These calculated values have been blurred a little, so none is exact.

The approximate DFT (r2SCAN) transition level ε(3-/4-) measured from the VBM for boron at the silicon position adjacent to carbon at the silicon position in beta-Si3N4 (remark: some electrons of B_Si–C_Si(-4) may be the host's own; B_Si–C_Si(-4) may not be converged) is 4.26 eV.
[approximate PBE0] The transition level ε(+/0) measured from the VBM for B on Si's site next to interstitial Li in α-quartz SiO2 (P3221) is 1.0 eV.
In the approximate PBE0 description of Sr on Hf's site next to W on Hf's site in HfZrO4 (Pc, an ordered alloy) (remark: the host may rearrange around Sr_Hf–W_Hf(+3); the host may rearrange around Sr_Hf–W_Hf(+2)), the transition level ε(3+/2+) measured from the VBM is about 0.72 eV.
Property: transition level ε(2-/4-) measured from the VBM; system: fluorine at the oxygen position adjacent to the yttrium vacancy in cubic Y2O3 (Ia-3) (remark: at or just beyond a band edge in HSE06); approximate hybrid DFT (HSE06) value: about 6.09 eV.
In approximate hybrid DFT (HSE06), the transition level ε(3+/2+) measured from the VBM associated with calcium at the hafnium position adjacent to tungsten at the hafnium position in monoclinic HfO2 (P21/c) (remark: the host may rearrange around Ca_Hf–W_Hf(+3); the host may rearrange around Ca_Hf–W_Hf(+2)) is about 0.3 eV.
Approximate DFT (r2SCAN) transition level ε(0/-) measured from the VBM for a nitrogen-on-boron antisite adjacent to a nitrogen-on-boron antisite in h-BN (remark: the host may rearrange around N_B–N_B(-1)): about 3.82 eV.
Using approximate DFT (r2SCAN), we find that the transition level ε(0/-) measured from the VBM for oxygen at the selenium position adjacent to the selenium vacancy in 2H-WSe2 is about 0.83 eV.
With the approximate PBE0 functional, the transition level ε(-/3-) measured from the VBM for fluorine at the oxygen position adjacent to an oxygen interstitial in HfZrO4 (Pc, ordered alloy structure) (remark: F_O–O_i(-1) has rearranged away from the named sites; the host may rearrange around F_O–O_i(-3)) works out to about 5.64 eV.
Using approximate hybrid DFT (HSE06), we find that the transition level ε(0/-) measured from the VBM for gallium at the indium position adjacent to the indium vacancy in c-In2O3 is about 2.75 eV.
Applied to carbon at the oxygen position adjacent to yttrium at the zirconium position in HfZrO4 (Pc, ordered alloy structure), approximate hybrid DFT (HSE06) gives the transition level ε(-/2-) measured from the VBM as about 3.37 eV.
What does approximate hybrid DFT (HSE06) give for the transition level ε(+/0) measured from the VBM of chlorine at the sulfur position adjacent to the sulfur vacancy in 2H-WS2 (P63/mmc)? about 0.47 eV.
According to approximate hybrid DFT (HSE06), the transition level ε(4+/2+) measured from the VBM for nitrogen at the oxygen position adjacent to the oxygen vacancy in cubic Y2O3 equals about 1.8 eV.
The approximate DFT (r2SCAN) result for the transition level ε(0/-) measured from the VBM of lanthanum at the calcium position adjacent to the fluorine vacancy in cubic CaF2 is 7.37 eV.
